Within ML-r²SCAN+rVV10, zinc(0001) on Al-terminated lithium aluminate (101) (remark: this method failed a lab check) is found to have a work of separation W_sep of 0.9 J m-2.
Within ML-r²SCAN+rVV10, iron(110) on tantalum pentoxide (111) (remark: this method failed a lab check) is found to have a work of separation W_sep of 1.6 J m-2.
Within ML-r²SCAN+rVV10, chromium(110) on Sr-terminated strontium molybdate(IV) (001) (remark: this method failed a lab check) is found to have a work of separation W_sep of 1.4 J m-2.
Within ML-r²SCAN+rVV10, platinum(001) on Hf-terminated hafnium diboride (0001) (remark: this method failed a lab check) is found to have a work of separation W_sep of 6.3 J m-2.
Within ML-r²SCAN+rVV10, ruthenium aluminide (110) on SrO-terminated strontium titanate (001) (remark: this method failed a lab check) is found to have a work of separation W_sep of 0.9 J m-2.
Within ML-r²SCAN+rVV10, Ni(111) on Ti-ended Ti2AlC(0001) (211 MAX structure) (remark: this method failed a lab check) is found to have a work of separation W_sep of 5.4 J m-2.
indium(101) on lithium chloride (001) was studied in ML-r²SCAN+rVV10 (remark: this method failed a lab check), where its work of separation W_sep equals 0.2 J m-2.
Within ML-r²SCAN+rVV10, rhodium(001) on palladium silicide (0001) (remark: this method failed a lab check) is found to have a work of separation W_sep of 3.9 J m-2.